AgTaTe (#12) / ML-r²SCAN+rVV10 / cohesive energy: 4.76 eV/atom
Si3Pt4Cu (Pmma) / ML-r²SCAN / cohesive energy: 5.64 eV/atom
Hf4Mo (I4/m) / ML-r²SCAN / cohesive energy: 6.20 eV/atom
KFe$_{34}$Zn$_{23}$GaGe$_{5}$ (#65) / ML-r²SCAN / cohesive energy: 3.31 eV/atom